Approximate values from a learned model for known or invented materials

ML-r2SCAN meta-GGA gives Ti in dilute solid solution in bcc zinc a heat of solution from its element of -0.37 eV.
ML-r2SCAN meta-GGA predicts that NRhTh₃ [Cmcm, No. 63] has an estimated band gap of 0.00 eV.
ML-r2SCAN meta-GGA predicts that amorphous Zr29.8Sr9.4O44.4N16.4 (remark: a learned potential made the glass) has a static dielectric constant of 22.0.
ML-RPBE gives the (0001) surface of YTi2Ga4 [R3] an adsorption energy of C by RPBE of 1.84 eV.
ML-r2SCAN meta-GGA gives amorphous SiO2/HfO2 with an oxide layer of 75% Na and 25% In (remark: a learned potential made the glass; this method failed a lab check; the HfO2 is largely crystalline) a threshold shift of -1.331 V.
ML-RPBE gives the (001) facet of Al₇BCo₄In₂₁Ta₁₄ [I-4m2, No. 119] an adsorption energy of O by RPBE of -0.01 eV.
ML-r2SCAN meta-GGA gives Ge and V on each other's sites in GeV4S8 [I-4m2] (charge: 0) an energy to exchange two nearby atoms of 1.29 eV.
ML-r2SCAN meta-GGA gives BiAgO2 [P212121] an electron effective mass of 0.98 electron masses.
ML-DD-RSH-CAM with spin-orbit coupling predicts that Be₄CsGa₂NaSe₈ [I-42m, No. 121] has an estimated band gap of 3.71 eV.
ML-r2SCAN meta-GGA gives BNZr₄ [Imma, No. 74] a phonon-limited resistivity at 300 K of 35.8 μΩ cm.
ML-r2SCAN meta-GGA predicts that Cr₃Mg₂NbS₈ [P-1, No. 2] (T/K = 300) has an isotopically pure lattice thermal conductivity of 6.4 W/(m K).
ML-r2SCAN meta-GGA predicts that a-HfO₂ with a MoSb metal gate (remark: a learned potential made the glass; this method failed a lab check) has an effective work function of 4.47 eV.
ML-r2SCAN with HSE06 band edges predicts that the TaPd₃/Si(100) interface (remark: this method failed a lab check) has an electron barrier of 0.57 eV.
ML-r2SCAN+rVV10 predicts that Ta2Co2AlSb [I-42d] (remark: without LO-TO splitting) has a highest zone-center phonon of 371 cm⁻¹.
ML-r2SCAN meta-GGA predicts that O₆PuSrZr [P-31c, No. 163] has an electron effective mass of 25.2 electron masses.
ML-r2SCAN+U gives the Cr–Ni exchange defect in NiCr₂O₄ (nickel chromite) [Ima2, No. 46] (charge: 0) an energy to exchange two nearby atoms of 1.48 eV.
ML-r2SCAN with HSE06's shift gives amorphous Pd87Hf13 oxide (remark: a learned potential made the glass; this method failed a lab check) an estimated Tauc gap of 3.30 eV.
ML-HSE06 hybrid DFT predicts that Al₃Cs₄F₁₆Tl [Cm, No. 8] has an estimated band gap of 5.79 eV.
an ML model of a dielectric-dependent hybrid with spin–orbit coupling gives the LaInO₃/Pb₀.₅Sr₀.₅HfO₃ heterojunction on CaZr₀.₇₅Ti₀.₂₅O₃(001) (remark: this method failed a lab check) an electron barrier from the first layer into the second of -0.54 eV.
ML-r2SCAN+rVV10 with HSE06 band edges predicts that Ir(111) on ZnWO4(010) (wolframite structure) has an electron barrier of 0.87 eV.
ML-r2SCAN and r2SCAN+rVV10 gives C₂₀H₁₃I [R3, No. 146] a static dielectric constant of 3.74.
ML-r2SCAN meta-GGA gives BeF₆Si [R-3, No. 148] a formation energy of -3.47 eV per atom.
ML-r2SCAN meta-GGA gives Ta₅Zn₃ [P6₃/mcm, No. 193] an estimated band gap of 0.00 eV.
ML-HSE06 with spin–orbit coupling gives the Ga₀.₀₆₂₅Al₀.₉₃₇₅As/Al₀.₉₃₇₅In₀.₀₆₂₅As heterojunction on In₀.₇₅Ga₀.₂₅P(110) (remark: this method failed a lab check) a hole barrier from the first layer into the second of 0.01 eV.